ML estimates

With ML-r2SCAN meta-GGA, we obtain for CaScB2 (space group Pnma, No. 62) a bulk modulus of 72 GPa.
With ML-r2SCAN+rVV10, we obtain for ordered Ba0.5Ca0.5Se(0001) (space group R-3m, No. 166) (from the bulk band edges) an ionization potential of 2.87 eV.
Calculations on In2GdO5 (space group Pnnm, No. 58) with ML-r2SCAN+rVV10 yield an energy of formation of -2.30 eV per atom.
With ML-RPBE, we obtain for the (112) surface of Ba3Fe2O6 (space group I4/mmm) an adsorption energy of H by RPBE of -0.88 eV.
Calculations on the (11-20) surface of Pr6NbO12 (space group R-3) with ML-r2SCAN meta-GGA yield a work function of 4.08 eV.
Calculations on the β-Ga0.75Al1.25O3–β-Ga0.5Al1.5O3 heterointerface, strained to β-Al1.5Ga0.5O3 (−201) with an ML model of a dielectric-dependent hybrid+SOC (remark: this method failed a lab check) yield an electron barrier from the first layer into the second of 0.20 eV.
Calculations on magnesium sulfide(11-20) (space group P63mc, No. 186) with ML-r2SCAN+rVV10 yield a surface energy of 0.72 J/m².
Calculations on amorphous La88Y8Ta4 oxide with ML-r2SCAN+rVV10 (remark: a learned potential made the glass) yield a formation energy of -3.66 eV/atom.
With ML-r2SCAN+rVV10 with HSE06 band edges, we obtain for wurtzite-stannite Cu2MgSiS4(010) on top of rhombohedral Sb2Te3(0001) a valence offset (film less substrate) of -1.09 eV.
Calculations on Ca2As4CO12 (space group P-4n2, No. 118) with ML-r2SCAN meta-GGA (remark: without LO-TO splitting) yield a top optical phonon of 1275 cm⁻¹.
Calculations on ZnIrRhSc (space group F-43m, No. 216) with ML-r2SCAN meta-GGA yield a shear modulus of 72 GPa.
Calculations on Mg5Ru2Sn8(11-20) (space group P-3m1, No. 164) with ML-r2SCAN meta-GGA yield a work function of 3.99 eV.
Calculations on LaY3N4 (space group Pmn21) with ML-HSE06 hybrid DFT yield an electronic permittivity of 5.82.
Calculations on Er2Si7O2 (space group R-3m, No. 166) (temperature: 300) with ML-r2SCAN meta-GGA yield a mean lattice thermal conductivity with one isotope of each element at 300 K by the Boltzmann equation in r2SCAN of 15.6 W/(m K).
With ML-r2SCAN+rVV10 with HSE06 band edges, we obtain for C2/m As2Te3(001) on P-6m2 InSe(0001) a valence offset (film less substrate) of 0.83 eV.
Calculations on the β-Ga2O3–β-AlGa0.75In0.25O3 heterointerface, strained to β-In0.25Ga1.75O3 (−201) with an ML model of a dielectric-dependent hybrid+SOC (remark: this method failed a lab check) yield a hole barrier from the first layer into the second of 0.09 eV.
With ML-HSE06+SOC, we obtain for MgS0.3125Te0.6875/InAs0.875P0.125 on CdSe(001) (remark: this method failed a lab check) a hole barrier from the first layer into the second of -0.71 eV.
With ML-r2SCAN+rVV10, we obtain for cesium tetrabromothallate(III) (space group P212121, No. 19) (remark: without LO-TO splitting) a top optical phonon of 207 cm⁻¹.
With ML-r2SCAN meta-GGA, we obtain for AlNaPH(0001) (space group P3m1, No. 156) a surface energy of 0.50 J/m².
Calculations on a neutral O vacancy in BaMnSiO5 (space group C2/c) (O-rich) with ML-r2SCAN meta-GGA yield a defect formation energy of 1.98 eV.
With ML-r2SCAN meta-GGA, we obtain for Au4W3Ru8Mg5Ca10 (space group P1, No. 1) a plasma frequency of 1.99 eV.
With ML-r2SCAN+rVV10 with HSE06 band edges, we obtain for the V(Zn) defect in Hg3SnCd3ZnS8 (space group P4/mmm, No. 123) (in the growth that favours it most) (remark: further charges may be stable) a formation energy with Fermi level in mid gap of 0.51 eV.
With ML-r2SCAN with HSE06 band edges, we obtain for the SiGe(001)–Rh2Sn interface (remark: this method failed a lab check) an electron barrier of 0.78 eV.
Calculations on Te on Ca's site in HgCa2Te3 (space group Cc) with ML-r2SCAN+rVV10 with HSE06 band edges (remark: further charges may be stable) yield a transition level above valence band (+1/0) of 0.69 eV.